Surrogate-model predictions

Fm-3m Pd(110) on Pmc21 ScAlN2(010) [wurtzite (10-10)] was studied in estimated r2SCAN+rVV10 (remark: this method failed a lab check: work of separation), where its separation work equals 2.7 J m⁻².
FeRh(110) on GaGeTe(0001) was studied in estimated r2SCAN+rVV10 (remark: this method failed a lab check: work of separation), where its separation work equals 0.77 J m⁻².
Fd-3m HfMo2(100) on Pnma Ba3GeO(010) was studied in estimated r2SCAN+rVV10 (remark: this method failed a lab check: work of separation), where its separation work equals 1.89 J m⁻².
P6/mmm YbSi2(11-20) on Pnma PtSi(100) was studied in estimated r2SCAN+rVV10, where its separation work equals 2.37 J m⁻².
Within estimated r2SCAN+rVV10, ThGe(100) on Fe3O4(100) is found to have a separation work of 2.2 J m⁻².
Fm-3m ThSe(100) on Cmcm Hf3AlN(001) was studied in estimated r2SCAN+rVV10, where its separation work equals 1.56 J m⁻².
Within estimated r2SCAN+rVV10, an Al(111)/Ti-ended Ti2SC(0001) (211 MAX structure) stack (remark: this method has passed no lab check, and failed one on pairs that react) is found to have an ideal work of separation (W_sep) of 3.65 J m⁻².
Nb(100) on Rh(111) was studied in estimated r2SCAN+rVV10, where its separation work equals 5.3 J m⁻².
P42/mnm TaO2(100) on Pmn21 Ag3PS4(010) was studied in estimated r2SCAN+rVV10 (remark: this method failed a lab check: work of separation), where its separation work equals 0.54 J m⁻².
Ir2Si(001) on ScSi(111) was studied in estimated r2SCAN+rVV10, where its separation work equals 4.01 J m⁻².
Within estimated r2SCAN+rVV10, LiI(110) on rhombohedral GeTe(11-20) is found to have a separation work of 0.49 J m⁻².
Within estimated r2SCAN+rVV10, I-42d CuAlS2(101) on Pbam Bi2Al4O9(100) is found to have a separation work of 0.48 J m⁻².
MoP2(010) on Ti6O(10-10) was studied in estimated r2SCAN+rVV10, where its separation work equals 5.01 J m⁻².
P63/mmc NbSe2(0001) on I41md NbP(101) was studied in estimated r2SCAN+rVV10, where its separation work equals 1.14 J m⁻².
Within estimated r2SCAN+rVV10, Pt(111) on RbNdSe2(10-14) (remark: this method failed a lab check: work of separation) is found to have a separation work of 1.43 J m⁻².
MgAu(111) on Ta2B(101) was studied in estimated r2SCAN+rVV10, where its separation work equals 2.91 J m⁻².
Ni2In3(0001) on CaF2(111) was studied in estimated r2SCAN+rVV10 (remark: this method failed a lab check: work of separation), where its separation work equals 0.34 J m⁻².
Within estimated r2SCAN+rVV10, BaAg2(011) on Pd3S(110) is found to have a separation work of 2.31 J m⁻².
Pm-3m VIr3(100) on P-43m Cu3NbS4(100) was studied in estimated r2SCAN+rVV10 (remark: this method failed a lab check: work of separation), where its separation work equals 2.45 J m⁻².
Within estimated r2SCAN+rVV10, Ti2AlC(0001) on SrMg2As2(10-11) (remark: this method failed a lab check: work of separation) is found to have a separation work of 1.8 J m⁻².
Within estimated r2SCAN+rVV10, YPd3(111) on K3Sb(0001) (remark: this method failed a lab check: work of separation) is found to have a separation work of 1.15 J m⁻².
LiC(011) on BaCu4S3(021) was studied in estimated r2SCAN+rVV10, where its separation work equals 1.02 J m⁻².
Within estimated r2SCAN+rVV10, HoRh(100) on TbMg(100) is found to have a separation work of 3.33 J m⁻².
Within estimated r2SCAN+rVV10, Pnma GdAlO3(001) on Fm-3m Xe(100) is found to have a separation work of 0.18 J m⁻².
Within estimated r2SCAN+rVV10, AlB2-type YSi2(11-20) on NbRh3(110) is found to have a separation work of 4.48 J m⁻².
Within estimated r2SCAN+rVV10, Pnma Pt2Ge3(201) on P63/mmc TiSe(10-10) is found to have a separation work of 1.44 J m⁻².
Within estimated r2SCAN+rVV10, hexagonal NbN(10-10) on hexagonal CdS(10-10) (remark: this method failed a lab check: work of separation) is found to have a separation work of 0.53 J m⁻².
Ba2ZnN2(001) on YSF(10-10) was studied in estimated r2SCAN+rVV10, where its separation work equals 0.81 J m⁻².
Within estimated r2SCAN+rVV10, I4/mcm Zr2Si(211) on P63/mmc Sm(0001) is found to have a separation work of 2.55 J m⁻².
Within estimated r2SCAN+rVV10, Pb2ZrTiO6(100) [perovskite (110)] on CdSnP2(110) is found to have a separation work of 1.05 J m⁻².
LaMg(100) on K2PtS2(011) was studied in estimated r2SCAN+rVV10 (remark: this method failed a lab check: work of separation), where its separation work equals 0.73 J m⁻².
Y2BiO2(001) on Be2C(111) was studied in estimated r2SCAN+rVV10 (remark: this method failed a lab check: work of separation), where its separation work equals 1.1 J m⁻².